Calculated results with some random noise added

| crystal | case | functional | remark | transition level above valence band (+2/+1) [eV] |
|---|---|---|---|---|
| monoclinic HfO2 | In–Mg defect pair (InHf–MgHf) | approximate HSE06 | the host may rearrange around In_Hf–Mg_Hf(+2); the host may rearrange around In_Hf–Mg_Hf(+1) | 0.11 |